Estimated by a model fitted to DFT

compound & space group & system & functional & result \\
\hline
diamond & - & O_C-Cr_i complex & ML-HSE06 & association energy for O_C(+1) + Cr_i(+1) → O_C–Cr_i(+2) 2.37 eV \\
anatase TiO2 & I41/amd & Sn_Ti-Be_i complex & ML-estimated HSE06 & fixed-charge binding energy (q = +2) 0.01 eV \\
wurtzite AlN & P63mc & Sn on Al's site next to W on Al's site & ML-estimated HSE06 & binding energy (positive if they attract) (between neutral defects) 0.96 eV \\
α-Al2O3 & - & Co interstitial in the first coordination shell of a single C atom replacing O & surrogate HSE06 & binding energy for C_O(-2) + Co_i(-1) → C_O–Co_i(-3) 0.6 eV \\
m-ZrO2 & - & nearest-neighbor pair of a F_i interstitial and a W_Zr substitution & ML-estimated HSE06 & binding energy (positive if they attract) (Fermi level at the conduction band's bottom) -0.05 eV \\
crystalline InGaZnO4, with Ga and Zn ordered in rows & - & Al_Ga-Si_Zn pair & estimated HSE06 & complex binding energy for total charge +2 0.01 eV \\
α-quartz SiO2 & - & extra C atom between lattice sites adjacent to substitutional P on the Si site & estimated HSE06 & fixed-charge binding energy (q = +1) 0.7 eV \\
bulk hexagonal BN & - & interstitial Li next to interstitial N & ML-HSE06 & neutral-state association energy 5.2 eV \\
zinc-blende AlAs & - & complex of Na substituting for Al and Sc substituting for Al & estimated HSE06 & binding energy associated with Na_Al(-2) + Sc_Al(0) → Na_Al–Sc_Al(-2) 0.01 eV \\
germanium & - & C on Ge's site next to Sb on Ge's site & surrogate HSE06 & stabilization energy of the pair in C_Ge(0) + Sb_Ge(+1) + e⁻ → C_Ge–Sb_Ge(0) 0.06 eV \\
rutile SnO2 & - & nearest-neighbor pair of interstitial carbon and a lithium atom occupying a tin site & surrogate HSE06 & binding energy of the pair in charge state -1 4.7 eV \\
beta-Si3N4 & P63/m & first-neighbour pair formed by an extra O atom between lattice sites and substitutional Y on the Si site & ML-estimated HSE06 & fixed-charge binding energy for Y_Si(-1) + O_i(0) → Y_Si–O_i(-1) 1.01 eV \\